formula; space group; theory; remark; result
interface of Ge with InAs0.125P0.5625Sb0.3125 on Si0.25Ge0.75(001); -; ML-HSE06 with spin–orbit coupling; this method failed a lab check; conduction-band edge of InAs0.125P0.5625Sb0.3125 above that of Ge -0.29 eV
Ta4WSn; F-43m, no. 216; ML-r²SCAN; -; ωp 2.84 eV